Values estimated by a neural network for known or invented materials:

Os(0001) bonded to BaO(001) (rock salt type) was studied in ML-r2SCAN+rVV10 with HSE06 band edges, where its Schottky barrier height for electrons equals 1.96 eV. Within ML-r2SCAN+rVV10 with HSE06 band edges, Ag(001) on LiF(110) (rock salt structure) is found to have a Schottky barrier height for electrons of 5.96 eV. La(001) bonded to ZrO2(111) (baddeleyite structure) was studied in ML-r2SCAN+rVV10 with HSE06 band edges, where its Schottky barrier height for electrons equals 0.68 eV. Within ML-r2SCAN+rVV10 with HSE06 band edges, Zn(0001) bonded to ZnGa2O4(001) (spinel type) is found to have a Schottky barrier height for electrons of 0.79 eV. Tl(0001) on HfSiO4(100) (zircon structure) was studied in ML-r2SCAN+rVV10 with HSE06 band edges, where its Schottky barrier height for electrons equals 2.10 eV. W(110) bonded to Ta2O5(111) (B-type pentoxide type) was studied in ML-r2SCAN+rVV10 with HSE06 band edges, where its Schottky barrier height for electrons equals 0.89 eV. Within ML-r2SCAN+rVV10 with HSE06 band edges, Na(110) bonded to BaWO4(101) (scheelite type) is found to have a Schottky barrier height for electrons of 1.02 eV. Cu(001) bonded to CaF2(111) (fluorite type) was studied in ML-r2SCAN+rVV10 with HSE06 band edges, where its Schottky barrier height for electrons equals 3.70 eV. CuZn(110) bonded to LaOBr(001) (matlockite type) was studied in ML-r2SCAN+rVV10 with HSE06 band edges, where its Schottky barrier height for electrons equals 1.93 eV. Pt(001) bonded to TiO2(001) (anatase structure) was studied in ML-r2SCAN+rVV10 with HSE06 band edges, where its Schottky barrier height for electrons equals 0.73 eV. Within ML-r2SCAN+rVV10 with HSE06 band edges, Fe(110) bonded to CeO2(111) (fluorite type) is found to have a Schottky barrier height for electrons of 0.72 eV. Bi(0001) bonded to ThO2(110) (fluorite type) was studied in ML-r2SCAN+rVV10 with HSE06 band edges, where its Schottky barrier height for electrons equals 4.27 eV. Within ML-r2SCAN+rVV10 with HSE06 band edges, Ti(0001) bonded to PbWO4(101) (scheelite type) is found to have a Schottky barrier height for electrons of 1.21 eV. Sb(0001) bonded to AlF3(11−20) (rhombohedral trifluoride type) was studied in ML-r2SCAN+rVV10 with HSE06 band edges, where its Schottky barrier height for electrons equals 1.61 eV. CuZn(110) bonded to YTaO4(−111) (M′-fergusonite type) was studied in ML-r2SCAN+rVV10 with HSE06 band edges, where its Schottky barrier height for electrons equals 1.73 eV. NiAl(110) bonded to CaF2(111) (fluorite type) was studied in ML-r2SCAN+rVV10 with HSE06 band edges, where its Schottky barrier height for electrons equals 3.37 eV. RuAl(110) bonded to SrMoO4(001) (scheelite type) was studied in ML-r2SCAN+rVV10 with HSE06 band edges, where its Schottky barrier height for electrons equals 0.94 eV. Within ML-r2SCAN+rVV10 with HSE06 band edges, Ag(111) bonded to ZnWO4(010) (wolframite type) is found to have a Schottky barrier height for electrons of 0.68 eV. Within ML-r2SCAN+rVV10 with HSE06 band edges, Mo(110) bonded to Pb-terminated PbTiO3(100) (tetragonal perovskite type) is found to have a Schottky barrier height for electrons of 0.69 eV. Within ML-r2SCAN+rVV10 with HSE06 band edges, Cu(001) bonded to LaInO3(100) (orthorhombic perovskite type) is found to have a Schottky barrier height for electrons of 1.48 eV. Within ML-r2SCAN+rVV10 with HSE06 band edges, In(101) bonded to Si2N2O(010) (sinoite type) is found to have a Schottky barrier height for electrons of 4.16 eV. Within ML-r2SCAN+rVV10 with HSE06 band edges, Na(110) bonded to PbWO4(001) (scheelite type) is found to have a Schottky barrier height for electrons of 0.49 eV. Within ML-r2SCAN+rVV10 with HSE06 band edges, CoAl(110) bonded to TiO2-terminated BaTiO3(001) (cubic perovskite type) is found to have a Schottky barrier height for electrons of 0.03 eV. Within ML-r2SCAN+rVV10 with HSE06 band edges, Cd(0001) bonded to CuAlO2(01−12) (delafossite type) is found to have a Schottky barrier height for electrons of 1.32 eV.